Estimated by a model fitted to DFT

fluorite CaF2, Y_Ca-Mn_i complex / ML-predicted HSE06 (remark: shallow levels aren't counted) / ε(+3/+2) above the valence band maximum: 3.84 eV